Within ML-r²SCAN+rVV10 with HSE06 band edges, monolayer Sb2Te3 on NiAl(110) (remark: this method failed a lab check) is found to have a Schottky barrier Φ$_{n}$ of -0.26 eV.

Within ML-r²SCAN+rVV10 with HSE06 band edges, single-layer TiS$_{3}$ on an Os (0001) electrode (remark: this method failed a lab check) is found to have a Schottky barrier Φ$_{n}$ of 0.05 eV.